Output of a DFT surrogate for materials that may not exist (not simulated directly)

Task: estimate the ML-r2SCAN+rVV10 result for the WO2 (100) (tugarinovite structure)–Ni (001) interface (remark: this method failed a lab check).
Answer: interfacial work of separation 2.4 J m-2

Task: estimate the ML-r2SCAN result for La8Ag3IrAu4 (space group P-42m).
Answer: free-carrier plasma frequency 3.2 eV

Q: What does ML-HSE06 give for Sn4TeSe3 (space group #36)?
A: The estimated energy band gap is 0.8 eV.

Q: What does ML-r2SCAN give for RaDy2O4 (space group #62)?
A: The effective mass (holes) is 3.1 m_0.

Q: What does ML-r2SCAN+rVV10 give for Bi7Sb3 (space group #8)?
A: The enthalpy of formation is 0.0 eV per atom.

Task: estimate the ML-r2SCAN+rVV10 with HSE06 band edges result for the cubic BeS (110)/orthorhombic La3TaO7 (110) heterointerface.
Answer: ΔE_v (BeS relative to La3TaO7) 0.2 eV

Q: What does ML-r2SCAN+rVV10 give for CsHgPaSe3 (space group C2/m)?
A: The effective mass (holes) is 2.1 m_0.

Task: estimate the ML-RPBE result for the (10-11) facet of CrSn3Se6 (space group #146).
Answer: workfunction 4.8 eV

Task: estimate the ML-r2SCAN+rVV10 result for Sc2MgO4 (space group R-3m) (at 300 K).
Answer: isotope-pure lattice thermal conductivity (LTC) 16 W/(m K)

Task: estimate the ML-r2SCAN+U result for γ(H)-Bi2MoO6.
Answer: incompressibility 46 GPa

Task: estimate the ML-r2SCAN result for MoHfN2 (space group I41/amd).
Answer: incompressibility 301 GPa

Task: estimate the ML-r2SCAN+rVV10 result for the (111) surface of Sc4GeAs3 (space group Cmmm).
Answer: specific surface energy 1.0 J m-2

Task: estimate the ML-r2SCAN+rVV10, without spin-orbit coupling, over all directions result for CdB2S4 (space group #82).
Answer: effective mass of electrons 0.5 m_0

Q: What does ML-r2SCAN+rVV10 give for the (010) surface of LuGa7Se20 (space group Cm)?
A: The specific surface energy is 0.4 J m-2.

Task: estimate the ML-HSE06 + SOC result for the In0.1875Ga0.8125As0.625Sb0.375/InP interface (substrate: InP(001)) (remark: this method failed a lab check).
Answer: ΔE_v (In0.1875Ga0.8125As0.625Sb0.375 relative to InP) 0.8 eV

Q: What does ML-HSE06 on a learned potential's paths give for Ba vacancy migration in BaNiF4 (space group #36) (ion charge: 2, path: the easiest)?
A: The E_mig is 1.6 eV.

Task: estimate the ML-HSE06 result for P6H8O4 (space group Pna21).
Answer: estimated energy band gap 4.4 eV

Q: What does ML-r2SCAN+rVV10 give for HgCd3S4 (space group #121)?
A: The incompressibility is 63 GPa.

Task: estimate the ML-r2SCAN result for the (001) facet of NaBa2Se (space group #67).
Answer: specific surface energy 0.3 J m-2

Task: estimate the ML-r2SCAN result for the (11-20) facet of CuBS (space group #160).
Answer: ionization potential (IP) 5.1 eV

Task: estimate the ML-r2SCAN+rVV10 result for YCuSnTe3 (space group #62).
Answer: enthalpy of formation -0.8 eV per atom

Task: estimate the ML-HSE06 result for Sc2O2Se (space group Immm).
Answer: estimated energy band gap 2.9 eV

Task: estimate the ML-r2SCAN result for the Er3Si5/AlN (10-10) metal-semiconductor junction.
Answer: interface energy per unit area 1.3 J m-2

Q: What does ML-r2SCAN give for a-Al2O3 with a Nb3W metal gate (remark: a learned potential made the glass; this method failed a lab check)?
A: The effective metal work function is 3.9 eV.

Task: estimate the ML-r2SCAN result for the (010) facet of SrNiZrS3 (space group #63).
Answer: specific surface energy 0.7 J m-2

Task: estimate the ML-r2SCAN result for the (102) surface of Na6CdO4 (space group P42/nmc) (from the bulk band edges).
Answer: ionization potential (IP) 3.3 eV

Task: estimate the ML-r2SCAN+rVV10 result for P63mc GaN(11-20) on Cc Ga2Se3(010) (remark: this method failed a lab check).
Answer: interfacial work of separation 1.0 J m-2

Q: What does ML-r2SCAN+rVV10 with HSE06 band edges give for tetragonal Ba4Sb2O (001) with an α-Co2Si (001) overlayer (remark: this method failed a lab check)?
A: The Schottky barrier Φ_n is 0.2 eV.

Q: What does ML-r2SCAN+U give for Ca2MoO4 (space group Pbca) (at 300 K)?
A: The isotope-pure lattice thermal conductivity (LTC) is 6 W/(m K).

Q: What does ML-r2SCAN+rVV10 give for amorphous Zn61H39 at 1.680 g/cm³ (remark: a learned potential made the glass)?
A: The Young's modulus is 52 GPa.

Task: estimate the ML-r2SCAN+rVV10 result for HgGa2Se4 (space group #227).
Answer: shear modulus μ 22 GPa

Q: What does ML-r2SCAN+rVV10 give for Mn13Bi9 (space group #166)?
A: The shear modulus μ is 25 GPa.